Estimates, from a fitted model

Panel (b): LiAuS2, room-temperature ML-estimated thermal conductivity 3.2 W/(m K).

Under ambient conditions, Zn0.71Cd0.29O has an ML-estimated room-temperature thermal conductivity of 16.7 W/(m K).